Output of a DFT surrogate (not first-principles results).

Calculations on amorphous Si63Al37 oxynitride with 55% N with ML-DFT-r2SCAN (remark: a learned potential made the glass) yield a static dielectric constant of 8.0.
Calculations on non-crystalline NaZnSiInO$_x$ (Na:Zn:Si:In = 31:27:22:20) with ML-DFT-r2SCAN (remark: a learned potential made the glass) yield a static dielectric constant of 9.6.
With ML-DFT-r2SCAN, we obtain for amorphous Al64La36 oxide (remark: a learned potential made the glass) a static dielectric constant of 14.6.
With ML-DFT-r2SCAN, we obtain for amorphous Nb44Hf20La20Pb16 oxide (remark: a learned potential made the glass) a static dielectric constant of 22.5.
With ML-DFT-r2SCAN, we obtain for non-crystalline GeSiTiBiO$_x$ (Ge:Si:Ti:Bi = 62:26:9:3) (remark: a learned potential made the glass) a static dielectric constant of 5.71.
Calculations on non-crystalline SiCN (atomic ratio Si:C:N = 46:7:47, density 2.909 g/cm³) with ML-DFT-r2SCAN (remark: a learned potential made the glass) yield a static dielectric constant of 9.5.
Calculations on non-crystalline Hf-O-N (N/(N+O) = 0.72) with ML-DFT-r2SCAN (remark: a learned potential made the glass) yield a static dielectric constant of 26.2.
Calculations on amorphous Si41Ga40Mg19 oxide with ML-DFT-r2SCAN (remark: a learned potential made the glass) yield a static dielectric constant of 7.6.
With ML-DFT-r2SCAN, we obtain for non-crystalline Ge–As–Sb–Se (31 at.% Ge, 20 at.% As, 26 at.% Sb and 23 at.% Se) (remark: a learned potential made the glass) a static dielectric constant of 25.5.
Calculations on non-crystalline Ta-Si-O-N (cation ratio Ta:Si = 52:48, N/(N+O) = 0.42) with ML-DFT-r2SCAN (remark: a learned potential made the glass) yield a static dielectric constant of 13.5.
With ML-DFT-r2SCAN, we obtain for non-crystalline silicon germanium calcium oxide (Ge/(Si+Ge+Ca) = 0.1, Ca/(Si+Ge+Ca) = 0.05) (remark: a learned potential made the glass) a static dielectric constant of 4.41.
With ML-DFT-r2SCAN, we obtain for amorphous Ge21Ga15Te39Se25 (remark: a learned potential made the glass) a static dielectric constant of 19.0.
With ML-DFT-r2SCAN, we obtain for non-crystalline titanium lanthanum tantalum oxide (La/(Ti+La+Ta) = 0.12, Ta/(Ti+La+Ta) = 0.05) (remark: a learned potential made the glass) a static dielectric constant of 30.7.
With ML-DFT-r2SCAN, we obtain for non-crystalline niobium titanium oxide (Ti/(Nb+Ti) = 0.16) (remark: a learned potential made the glass) a static dielectric constant of 25.5.
Calculations on non-crystalline tin silicon germanium oxide (Sn$_{0.47}$Si$_{0.27}$Ge$_{0.26}$O$_2$) with ML-DFT-r2SCAN (remark: a learned potential made the glass) yield a static dielectric constant of 9.1.
With ML-DFT-r2SCAN, we obtain for amorphous Al83Ba17 oxynitride with 16% N (remark: a learned potential made the glass) a static dielectric constant of 9.9.